Values estimated by a neural network for materials that may not exist (not first-principles results)

RhPt₃P₈ (R3̄, no. 148), (101̄1) face by ML-RPBE -> adsorption energy of CO calculated with the RPBE functional -1.0 eV
GdInPt (Pnma, no. 62), (100) face by ML-r2SCAN -> ΔE_H* (r2SCAN) -0.4 eV
Lu₂Os₃Al (P6₃/mmc, no. 194), (101̄0) face by ML-RPBE -> O adsorption energy (RPBE) -2.0 eV
RuGa₃ (P6₃/mmc, no. 194), (0001) face by ML-RPBE -> S adsorption energy (RPBE) -0.8 eV
NiIn2TiO6 (R3), (11-20) surface by an ML model of the study of adsorption in HSE06+D4 (starting from r²SCAN's structures) -> H* adsorption energy ΔE_ads (hybrid DFT, HSE06+D4) -0.7 eV
ZrPt₆Sn (P4/mmm, no. 123), (001) face by ML-RPBE -> N adsorption energy (RPBE) 0.7 eV
Pt5Ga3 (Cmmm), (221) surface by ML-RPBE -> N adsorption energy (RPBE) 1.1 eV
Li₃Pa₃Tl₆Ge₂Se₁₈ (P1̄, no. 2), (011̄) face by an ML model of the study of adsorption in HSE06 (starting from r²SCAN+rVV10's structures) -> HSE06 adsorption energy of CO -0.2 eV
Zr3Mn3Si4 (Amm2), (122) surface by ML-RPBE -> N adsorption energy (RPBE) -1.5 eV
SrAg₈Ca₄ (I4/mmm, no. 139), (100) face by ML-r2SCAN -> ΔE_C* (r2SCAN) 3.4 eV
CrN (P6̄m2, no. 187), (101̄1) face by ML-RPBE -> H adsorption energy (RPBE) -0.6 eV
Mg17GaTe11 (Cm), (110) surface by ML-r2SCAN -> ΔE_H* (r2SCAN) -0.5 eV
BaRuNi₂Ge₂ (P3̄m1, no. 164), (0001) face by ML-RPBE -> adsorption energy of OH calculated with the RPBE functional -1.4 eV
Y6PtSe3S2 (C2/m), (20-1) surface by ML-RPBE -> C adsorption energy (RPBE) 2.8 eV
Mn₂PdO₄ (P3̄m1, no. 164), (0001) face by ML-RPBE -> Cl adsorption energy (RPBE) 0.8 eV
TiNb₂GaB₈ (P6/mmm, no. 191), (101̄0) face by an ML model of the study of adsorption in HSE06+D4 (starting from r²SCAN's structures) -> O* adsorption energy ΔE_ads (hybrid DFT, HSE06+D4) -1.5 eV